| crystal | space group | theory | valence-band separation Ev1 − Ev2 [eV] |
|---|---|---|---|
| SrRhCl5 | P21/c | ML-DFT-r2SCAN | 0.00 |
| LaYSe₃ | #63 | ML-r²SCAN+rVV10 | 0.29 |
| Na₆HfCdAs₄ | #9 | ML-r²SCAN+rVV10 | 0.02 |
| C12H28Rb2MgN12O22 | P-1 | ML-r²SCAN+rVV10 | 0.01 |